Task: estimate the ML-r²SCAN result for B₁₂CoCr₃W₂ in P6/mmm, #191.
Answer: estimated energy gap 0.0 eV

Q: What does ML-r²SCAN give for CuMg₂Si₂ in C2/m, #12?
A: The free-carrier plasma frequency is 4.9 eV.